Surrogate-model predictions

With ML-predicted HSE06, we obtain for Ag on Ge's site next to Se on O's site in α-quartz GeO2 (P3121) (remark: shallow levels aren't counted) a trap level E$_t$ − E$_v$ (-2/-1) of 3.93 eV.
With ML-HSE06, we obtain for the Mn$_\text{i}$–Be$_\text{i}$ pair in wurtzite gallium mononitride (remark: shallow levels aren't counted) a trap level E$_t$ − E$_v$ (+1/+2) of 2.88 eV.
Calculations on the N$_\text{i}$–Re$_\text{Zr}$ pair in monoclinic zirconium(IV) oxide (P2$_1$/c, #14) with ML-predicted HSE06 (remark: shallow levels aren't counted) yield a trap level E$_t$ − E$_v$ (+4/+5) of 1.19 eV.
With estimated HSE06, we obtain for Be on Al's site next to Fe on Al's site in α-Al2O3 (R-3c) (remark: shallow levels aren't counted) a trap level E$_t$ − E$_v$ (-1/0) of 1.71 eV.
With ML-predicted HSE06, we obtain for the Lu$_\text{Si}$–Lu$_\text{Si}$ pair in alpha-quartz silicon(IV) oxide (P3$_2$21, #154) (remark: shallow levels aren't counted) a trap level E$_t$ − E$_v$ (-2/-1) of 3.55 eV.
With estimated HSE06, we obtain for the Mn$_\text{i}$–Hf$_\text{Si}$ pair in sinoite (disilicon dinitride oxide) (remark: shallow levels aren't counted) a trap level E$_t$ − E$_v$ (-2/-1) of 6.42 eV.
With ML-estimated HSE06, we obtain for Mg on Al's site next to Sc on Al's site in wurtzite AlN (P63mc) (remark: shallow levels aren't counted) a trap level E$_t$ − E$_v$ (-1/0) of 0.72 eV.
With ML-HSE06, we obtain for the V$_\text{C}$–Sn$_\text{Si}$ pair in 4H-carborundum (P6$_3$mc, #186) (remark: shallow levels aren't counted) a trap level E$_t$ − E$_v$ (0/+1) of 1.6 eV.
With estimated HSE06, we obtain for the Na$_\text{C}$–As$_\text{C}$ pair in carbon (Fd$\bar{3}$m, #227) (remark: shallow levels aren't counted) a trap level E$_t$ − E$_v$ (+1/+2) of 0.02 eV.
With ML-predicted HSE06, we obtain for the Y$_\text{In}$–Cd$_\text{In}$ pair in indium gallium zinc oxide (P2/m, #10) (ordered alloy phase) (remark: shallow levels aren't counted) a trap level E$_t$ − E$_v$ (-1/0) of 0.62 eV.
With surrogate HSE06, we obtain for C on O's site next to Hf on Sn's site in rutile SnO2 (P42/mnm) (remark: shallow levels aren't counted) a trap level E$_t$ − E$_v$ (+4/+6) of 1.24 eV.
Calculations on Lu on Si's site next to Si on N's site in beta-Si3N4 (P63/m) with ML-predicted HSE06 (remark: shallow levels aren't counted) yield a trap level E$_t$ − E$_v$ (0/+1) of 2.13 eV.
Calculations on In on Zn's site next to interstitial Co in zinc-blende ZnS (F-43m) with ML-HSE06 (remark: shallow levels aren't counted) yield a trap level E$_t$ − E$_v$ (+2/+3) of 0.12 eV.
With ML-predicted HSE06, we obtain for the H$_\text{i}$–Sb$_\text{Ti}$ pair in rutile titanium(IV) oxide (remark: shallow levels aren't counted) a trap level E$_t$ − E$_v$ (0/+1) of 3.1 eV.
With ML-estimated HSE06, we obtain for the V$_\text{Si}$–Mg$_\text{Si}$ pair in zircon (ZrSiO$_4$) (remark: shallow levels aren't counted) a trap level E$_t$ − E$_v$ (-3/-2) of 2.99 eV.
Calculations on the Pd$_\text{Si}$–N$_\text{Si}$ pair in elemental silicon-I with estimated HSE06 (remark: shallow levels aren't counted) yield a trap level E$_t$ − E$_v$ (-1/0) of 0.62 eV.
With ML-HSE06, we obtain for the Y$_\text{Cu}$–Fe$_\text{Cu}$ pair in cuprite red copper oxide (remark: shallow levels aren't counted) a trap level E$_t$ − E$_v$ (+2/+3) of 0.25 eV.
With surrogate HSE06, we obtain for the Te$_\text{O}$–Nb$_\text{In}$ pair in bixbyite diindium trioxide (remark: shallow levels aren't counted) a trap level E$_t$ − E$_v$ (+2/+4) of 0.76 eV.
Calculations on the Fe$_\text{Zr}$–As$_\text{Hf}$ pair in hafnium zirconate (Pc, #7) (ordered alloy phase) with ML-estimated HSE06 (remark: shallow levels aren't counted) yield a trap level E$_t$ − E$_v$ (+2/+3) of 0.31 eV.
Calculations on the Li$_\text{i}$–Cl$_\text{i}$ pair in diamond-cubic germanium with surrogate HSE06 (remark: shallow levels aren't counted) yield a trap level E$_t$ − E$_v$ (0/+1) of 0.59 eV.
Calculations on Ga on W's site next to interstitial O in 2H-WSe2 (P63/mmc) with ML-HSE06 (remark: shallow levels aren't counted) yield a trap level E$_t$ − E$_v$ (-2/-1) of 0.72 eV.
Calculations on the Zr$_\text{Ga}$–Ta$_\text{Ga}$ pair in CuAu-I ordered InGaAs$_2$ (ordered alloy phase) with surrogate HSE06 (remark: shallow levels aren't counted) yield a trap level E$_t$ − E$_v$ (+1/+2) of 0.32 eV.
Calculations on the H$_\text{i}$–Sn$_\text{Hf}$ pair in monoclinic hafnium(IV) oxide with ML-predicted HSE06 (remark: shallow levels aren't counted) yield a trap level E$_t$ − E$_v$ (-1/+1) of 3.9 eV.
With ML-estimated HSE06, we obtain for Zn on Ga's site next to interstitial F in β-Ga2O3 (C2/m) (remark: shallow levels aren't counted) a trap level E$_t$ − E$_v$ (-2/-1) of 1.9 eV.
With ML-HSE06, we obtain for the W$_\text{Ga}$–Mg$_\text{Ga}$ pair in zinc-blende gallium monophosphide (F$\bar{4}$3m, #216) (remark: shallow levels aren't counted) a trap level E$_t$ − E$_v$ (-1/0) of 1.77 eV.
Calculations on As on Mg's site next to Be on Mg's site in MgO (Fm-3m) with surrogate HSE06 (remark: shallow levels aren't counted) yield a trap level E$_t$ − E$_v$ (+2/+3) of 2.19 eV.
With estimated HSE06, we obtain for the Si$_\text{Be}$–F$_\text{O}$ pair in wurtzite beryllium monoxide (P6$_3$mc, #186) (remark: shallow levels aren't counted) a trap level E$_t$ − E$_v$ (+1/+3) of 4.74 eV.
With estimated HSE06, we obtain for the V$_\text{O}$–Al$_\text{Ce}$ pair in ceria (ceric oxide) (Fm$\bar{3}$m, #225) (remark: shallow levels aren't counted) a trap level E$_t$ − E$_v$ (+1/+2) of 0.79 eV.
Calculations on the La$_\text{In}$–C$_\text{P}$ pair in zinc-blende indium monophosphide with ML-HSE06 (remark: shallow levels aren't counted) yield a trap level E$_t$ − E$_v$ (-1/0) of 0.13 eV.
Calculations on the La$_\text{B}$–Ga$_\text{B}$ pair in c-boron nitride with ML-estimated HSE06 (remark: shallow levels aren't counted) yield a trap level E$_t$ − E$_v$ (+1/+2) of 0.28 eV.
Calculations on the Mn$_\text{i}$–O$_\text{F}$ pair in fluorite calcium difluoride with surrogate HSE06 (remark: shallow levels aren't counted) yield a trap level E$_t$ − E$_v$ (+2/+3) of 2.2 eV.
Calculations on the Mo$_\text{Zn}$–Ge$_\text{Zn}$ pair in wurtzite zinc monoxide (P6$_3$mc, #186) with ML-HSE06 (remark: shallow levels aren't counted) yield a trap level E$_t$ − E$_v$ (0/+1) of 2.51 eV.